Properties predicted by machine learning for materials that may not exist (not simulated directly):

Rh3Pt2Ag2Cu [C2/m] / ML-r2SCAN / rms Fermi velocity 3.0 ×10⁵ m/s
Pt2Pd3Ti2 [C2/m] / ML-r2SCAN / interband ε2 (5 eV) 7.5